Machine-learning estimates, not calculations

Compound, Functional, Remark, Work of separation W_sep [J m⁻²]
V₈N(100) (P4₂/mnm) on top of LiB₃O₅(100) (Pna2₁), ML-r2SCAN+rVV10, this method failed a lab check: work of separation, 1.71
Fm-3m CaS(100) on Fdd2 Ag2O3(010), ML-r2SCAN+rVV10, -, 1.85
BaAgSb(101̄0) (P6₃/mmc) on top of MoTe₂(0001) (P6₃/mmc), ML-r2SCAN+rVV10, -, 0.54
P-3m1 SiTe2(0001) on P63/mmc Cr2AlC(10-10), ML-r2SCAN+rVV10, -, 1.14
MgAg(110) (Pm3̄m) on top of HgCdTe₂(112) (P4̄m2) [zincblende (110)], ML-r2SCAN+rVV10, this method failed a lab check: work of separation, 1.08
Nb(110) (Im3̄m) on top of Rb₂PtC₂(101̄0) (P3̄m1), ML-r2SCAN+rVV10, this method failed a lab check: work of separation, 0.38
ThNi₂(0001) (P6/mmm) on top of NbO(100) (Pm3̄m), ML-r2SCAN+rVV10, -, 4.19
Pm-3m VTc(110) on P3121 GeO2(10-11), ML-r2SCAN+rVV10, this method failed a lab check: work of separation, 2.86
RuSi(110) (P2₁3) on top of NaH(100) (Fm3̄m), ML-r2SCAN+rVV10, -, 0.98
Ni₃P(110) (I4̄) on top of TiIr₃(110) (Pm3̄m), ML-r2SCAN+rVV10, -, 3.7
WB₂(101̄2) (P6₃/mmc) on top of CaCrO₄(110) (I4₁/amd), ML-r2SCAN+rVV10, this method failed a lab check: work of separation, 1.46
CoSn(101̄0) (P6/mmm) on top of MnPd(001) (P4/mmm), ML-r2SCAN+rVV10, -, 3.55
Fm-3m AgBr(100) on F-43m BeTe(100), ML-r2SCAN+rVV10, -, 0.8
P-3m1 HfS2(0001) on P63mc ZnS(10-10) [4H polytype], ML-r2SCAN+rVV10, -, 0.3
C2/m TiO(20-1) on Fm-3m CaTe(100), ML-r2SCAN+rVV10, this method failed a lab check: work of separation, 0.72
HfMo₂(100) (Fd3̄m) on top of YH₂(110) (Fm3̄m), ML-r2SCAN+rVV10, -, 3.1
Hf₃Al₃C₅(0001) (P6₃/mmc) on top of CaI₂(0001) (P3̄m1), ML-r2SCAN+rVV10, this method failed a lab check: work of separation, 0.29
SrBiO₃(011) (P2₁/c) on top of InN(101̄0) (P6₃mc), ML-r2SCAN+rVV10, -, 1.24
ZrAl₃(101) (I4/mmm) on top of PtGe₂(110) (Pnnm), ML-r2SCAN+rVV10, -, 2.49
Fe(110) (Im3̄m) on top of Rb₂PtCl₆(111) (Fm3̄m), ML-r2SCAN+rVV10, this method failed a lab check: work of separation, 1.06
Al(100) (Fm3̄m) on top of InF₃(112̄0) (R3̄c), ML-r2SCAN+rVV10, this method failed a lab check: work of separation, 1.54
Cu₂SnTe₃(121) (Imm2) on top of Sr₄P₂O(101) (I4/mmm), ML-r2SCAN+rVV10, this method failed a lab check: work of separation, 1.01
Nb₂B₃(010) (Cmcm) on top of Pd₂Si(101̄0) (P6̄2m), ML-r2SCAN+rVV10, -, 3.94
Pm-3m AuZn(110) on P6222 TaGe2(0001), ML-r2SCAN+rVV10, -, 2.13